Surrogate-model predictions

When Fddd TiSi2(001) on R-3m PdCoO2(0001) is calculated with surrogate r2SCAN+rVV10, the W_sep is 5.77 J/m².
When a Nb3Te4(10-10) [P6_3/m]/LuRh2(100) [Fd-3m] stack is calculated with surrogate r2SCAN+rVV10, the W_sep is 2.35 J/m².